{"formula": "Ca3BCAsCl2", "sg": "Pnma", "xc": "ML-r2SCAN meta-GGA", "vibrational contribution to the free energy at 100 K [meV per atom]": 48.2}
{"formula": "tetragonal Ag4NiF6", "sg": "#128", "xc": "ML-r²SCAN+U", "vibrational contribution to the free energy at 100 K [meV per atom]": 28.5}
{"formula": "Sc4Nb2V2Cr2C7", "sg": "P3m1", "xc": "ML-r2SCAN meta-GGA", "vibrational contribution to the free energy at 100 K [meV per atom]": 70.1}
{"formula": "triclinic CaSn2O5", "sg": "#2", "xc": "ML-r2SCAN meta-GGA", "vibrational contribution to the free energy at 100 K [meV per atom]": 64.0}